Values estimated by a neural network (not calculations).

Calculations on Ba<sub>2</sub>NdBiO<sub>6</sub> (#14) with ML-r2SCAN meta-GGA yield a κ<sub>L</sub> (avg., isotopically pure, 300 K, r2SCAN-BTE) of 1.8 W/(m K).

With ML-r2SCAN meta-GGA, we obtain for YAgSn2Ge2S6 (P2/m) (at 300 K) a monoisotopic lattice thermal conductivity of 0.8 W/(m K).

With ML-r2SCAN meta-GGA, we obtain for Rb3Be2Ge4N3O7 (Pna21) a κ<sub>L</sub> (avg., isotopically pure, 300 K, r2SCAN-BTE) of 1.4 W/(m K).

Calculations on Lu3NbO6 (R-3) (at 300 K) with ML-r²SCAN+U yield a monoisotopic lattice thermal conductivity of 8 W/(m K).

With ML-r2SCAN meta-GGA, we obtain for BiSc2O5 (Pc) (at 300 K) a monoisotopic lattice thermal conductivity of 3 W/(m K).

With ML-r²SCAN+rVV10, we obtain for Sn<sub>3</sub>TeS<sub>2</sub> (#62) (temperature: 300) a κ<sub>L</sub> (avg., isotopically pure, 300 K, r2SCAN-BTE) of 1.2 W/(m K).

With ML-r2SCAN meta-GGA, we obtain for Cd<sub>3</sub>GeBr<sub>2</sub> (#12) (temperature: 300) a κ<sub>L</sub> (avg., isotopically pure, 300 K, r2SCAN-BTE) of 0.5 W/(m K).

Calculations on Sc<sub>2</sub>Mo<sub>3</sub>O<sub>12</sub> (#32) (at 300 K) with ML-r2SCAN meta-GGA yield a monoisotopic lattice thermal conductivity of 1.1 W/(m K).

With ML-r2SCAN meta-GGA, we obtain for NaMgIrH<sub>6</sub> (#129) (temperature: 300) a κ<sub>L</sub> (avg., isotopically pure, 300 K, r2SCAN-BTE) of 5 W/(m K).

Calculations on Li<sub>2</sub>MgBeAs<sub>2</sub> (#115) with ML-r2SCAN meta-GGA yield a κ<sub>L</sub> (avg., isotopically pure, 300 K, r2SCAN-BTE) of 6 W/(m K).

With ML-r²SCAN+rVV10, we obtain for WTeS (#164) a κ<sub>L</sub> (avg., isotopically pure, 300 K, r2SCAN-BTE) of 39 W/(m K).

With ML-r2SCAN meta-GGA, we obtain for Mg<sub>3</sub>WN<sub>4</sub> (#217) (at 300 K) a monoisotopic lattice thermal conductivity of 17 W/(m K).